Rough figures, taken from calculations and perturbed at random

When a nearest-neighbor pair of Ti in place of one Si atom and substitutional Cl on the C sublattice in 4H-SiC is calculated with approximate HSE06, the E_B (neutral) is 1.74 eV. When the C_O-Y_Hf pair in polar orthorhombic HfO2 is calculated with approximate HSE06 (remark: the host may rearrange around C_O–Y_Hf(+5); C_O–Y_Hf(+5) may not be converged; the host may rearrange around C_O(+6); C_O(+6) may not be converged; the host may rearrange around Y_Hf(+1)), the binding energy at E_F = the host's own trapped hole's level is 0.64 eV.